Estimates for ideal, clean interfaces

## Zr5Te6(11-20)/La2O2S(0001) interface
surrogate r2SCAN+rVV10 results
remark: this method failed a lab check: work of separation
work of separation: 1.32 J/m²

## Fm-3m CoSi2(111) on P63/mmc Ru(10-11)
surrogate r2SCAN+rVV10 results
work of separation: 4.56 J/m²

## Ta(111)/Pr2O2Te(101) interface
surrogate r2SCAN+rVV10 results
remark: this method failed a lab check: work of separation
work of separation: 1.82 J/m²

## AuSn4(010)/PtCoO2(11-20) interface
surrogate r2SCAN+rVV10 results
work of separation: 1.91 J/m²

## Fd-3m Pd13Te3(111) on F-43m InAs(111)A
surrogate r2SCAN+rVV10 results
remark: this method failed a lab check: work of separation
work of separation: 2.44 J/m²

## Ni3Sn4(20-1)/Nb(111) interface
surrogate r2SCAN+rVV10 results
work of separation: 3.48 J/m²

## P4/nmm WO3(001) on Pnma SrHfO3(101)
surrogate r2SCAN+rVV10 results
work of separation: 0.54 J/m²

## InTe(100)/PbF2(110) interface
surrogate r2SCAN+rVV10 results
remark: this method failed a lab check: work of separation
work of separation: 0.33 J/m²

## SiTe2(0001)/BaAgP(10-10) interface
surrogate r2SCAN+rVV10 results
remark: this method failed a lab check: work of separation
work of separation: 0.57 J/m²

## Cu(111)/GeSe(100) interface
surrogate r2SCAN+rVV10 results
remark: this method failed a lab check: work of separation
work of separation: 1.31 J/m²

## Cr5B3(001)/SiTe2(01-11) interface
surrogate r2SCAN+rVV10 results
work of separation: 3.93 J/m²

## Rh2S3(100)/BaO2(001) interface
surrogate r2SCAN+rVV10 results
work of separation: 0.55 J/m²

## MnPt(101)/Ta2O5(100) interface
surrogate r2SCAN+rVV10 results
remark: this method failed a lab check: work of separation
work of separation: 1.25 J/m²

## Fm-3m Cu(110) on Pm-3m FeRh(100)
surrogate r2SCAN+rVV10 results
work of separation: 3.48 J/m²

## Pnma BaCu2S2(101) on P-3m1 AgScSe2(10-10)
surrogate r2SCAN+rVV10 results
work of separation: 1.59 J/m²

## YGe(010)/Be(10-11) interface
surrogate r2SCAN+rVV10 results
work of separation: 2.31 J/m²